Estimated by a model fitted to DFT

[surrogate r2SCAN+rVV10] cubic ThO2(111) with a hexagonal TaS2(0001) overlayer (remark: this method failed a lab check: work of separation): work of separation W_sep = 0.62 J m-2
[surrogate r2SCAN+rVV10] orthorhombic MoO3(100) with an orthorhombic Fe3Al2Si4(001) overlayer (remark: this method failed a lab check: work of separation): work of separation W_sep = 2.16 J m-2